{"compound": "scandium niobium oxide (ScNbO4)", "space_group": "Cmcm", "system": "one scandium and one niobium atom with their lattice sites swapped, charge: 0", "method": "ML-r2SCAN meta-GGA", "energy cost of swapping two nearby atoms [eV]": 1.47}